{"compound": "calcium thioaluminate", "space_group": "Cccm", "system": "(130) face", "method": "ML-r2SCAN meta-GGA", "ionization potential [eV]": 6.38}